Estimated by a model fitted to DFT

Calculations on the tetragonal Sr4P2O (110)/rhombohedral InSe (0001) interface with ML-estimated r2SCAN+rVV10 yield a work of separation per unit area of 0.41 J m⁻².
With ML-estimated r2SCAN+rVV10, we obtain for Fm-3m LaTe(100) on P4/mmm FeNi(100) a work of separation per unit area of 2.01 J m⁻².